Estimated by a model fitted to DFT

P63/mmc Re(10-11) on C2/c Cu6Sn5(110); ML-predicted r2SCAN+rVV10; work of separation: 3.62 J/m²
tetragonal InGaAs$_2$(001) [zincblende (100)] grown on orthorhombic SrSnO$_3$(101); ML-predicted r2SCAN+rVV10; work of separation: 1.37 J/m²
cubic ScB$_{12}$(110) grown on bixbyite Tm$_2$O$_3$(110); ML-predicted r2SCAN+rVV10 (remark: this method failed a lab check: work of separation); work of separation: 2.92 J/m²
trigonal Pr$_2$O$_2$Se(0001) grown on rhombohedral RbDyO$_2$(0001); ML-predicted r2SCAN+rVV10; work of separation: 0.22 J/m²